Surrogate-model predictions

compound	functional	remark	work of separation [J m-2]
P63/mmc Mg(10-10) on Fm-3m RbF(100)	estimated r2SCAN+rVV10	this method failed a lab check: work of separation	0.4
tetragonal YSi2 (101)/Hf3Ge2 (111) interface	estimated r2SCAN+rVV10	-	3.24
NiSb (10-10)/Ru7B3 (10-10) interface	estimated r2SCAN+rVV10	-	2.58
YH2 (111)/Rb2O (111) interface	estimated r2SCAN+rVV10	this method failed a lab check: work of separation	0.26
Al (100)/MgSiAs2 (110) interface	estimated r2SCAN+rVV10	this method failed a lab check: work of separation	1.08
BeS (110)/AgAlTe2 (101) interface	estimated r2SCAN+rVV10	-	0.28
Pd2B (010)/PdHg (101) interface	estimated r2SCAN+rVV10	-	2.7
Ba2MgWO6 (100)/ZnCr2O4 (100) interface	estimated r2SCAN+rVV10	-	2.07
PbF2 (111)/SrZn2As2 (0001) interface	estimated r2SCAN+rVV10	-	0.93
Cu (110)/RhTe (10-10) interface	estimated r2SCAN+rVV10	-	1.62
MoSe2 (0001)/Ag2BaS2 (0001) interface	estimated r2SCAN+rVV10	-	0.5
P4/mmm TaRu(110) on R-3m YOF(01-12)	estimated r2SCAN+rVV10	this method failed a lab check: work of separation	1.71